Learned estimates of DFT results for materials that may not exist (not calculations)

ML-r2SCAN + SOC run on C16H14Nb2O2Se (space group P-1) finished: linear-in-k valence-band spin-splitting parameter = 0.0000 eV Å